Machine-learning estimates, not calculations

ML-predicted r²SCAN predicts that migration of the Sc_Si–V_Si pair in cubic SiC (space group F-43m, no. 216) (3C, q=-2) has a migration barrier of 3.83 eV. estimated r²SCAN predicts that diffusion of interstitial Bi in rhombohedral Al2O3 (space group R-3c, no. 167) (corundum, q=+3) has a migration barrier of 2.88 eV.